Output of a DFT surrogate for real and hypothetical materials (not first-principles results).

O4SiTlY (space group Pnma, No. 62), neutral missing O atom, O-rich conditions; ML-DFT (r2SCAN); defect formation energy 5.71 eV
Fe2GeO5 (space group Pnma), neutral Fe vacancy, Fe-rich; ML-DFT (r2SCAN); defect formation energy 7.14 eV
N16Nb3Zr13 (space group Pm-3m, No. 221), neutral missing N atom, N-rich conditions; ML-DFT (r2SCAN); defect formation energy 0.54 eV
Co6FeSb4Y12 (space group Cm, No. 8), neutral missing Y atom, Y-rich conditions; ML-DFT (r2SCAN); defect formation energy 1.66 eV
Sc3U (space group P63/mmc, No. 194), neutral missing Sc atom, Sc-rich conditions; ML-DFT (r2SCAN); defect formation energy 2.06 eV
LaNaS2 (space group P21/c, No. 14), neutral missing S atom, S-rich conditions; ML-r2SCAN+rVV10; defect formation energy 4.90 eV
LaFeO3 (space group Cmcm), neutral La vacancy, La-rich; ML-DFT (r2SCAN); defect formation energy 11.76 eV
C16H12BrNO2 (space group P-1, No. 2), neutral missing C atom, C-rich conditions; ML-r2SCAN+rVV10; defect formation energy 0.25 eV
GePt3SiY2 (space group P21/m, No. 11), neutral missing Pt atom, Pt-rich conditions; ML-DFT (r2SCAN); defect formation energy 1.98 eV
CoHfPd2 (space group P4/mmm, No. 123), neutral missing Pd atom, Pd-rich conditions; ML-DFT (r2SCAN); defect formation energy 2.34 eV
SbSiTa (space group R3, No. 146), neutral missing Si atom, Si-rich conditions; ML-DFT (r2SCAN); defect formation energy 1.59 eV
lithium dichromate (space group P-1, No. 2), neutral missing Li atom, Li-rich conditions; ML-DFT (r2SCAN); defect formation energy 5.80 eV
Fe3Ru3V2 (space group R3m, No. 160), neutral missing Ru atom, Ru-rich conditions; ML-DFT (r2SCAN); defect formation energy 2.06 eV
F18Ge2NNaOTi2 (space group P-1, No. 2), neutral missing F atom, F-rich conditions; ML-DFT (r2SCAN); defect formation energy 2.98 eV
C3MoY2 (space group P-3m1, No. 164), neutral missing C atom, C-rich conditions; ML-DFT (r2SCAN); defect formation energy -0.08 eV
CdKO4V (space group Cmcm, No. 63), neutral missing O atom, O-rich conditions; ML-DFT (r2SCAN); defect formation energy 4.70 eV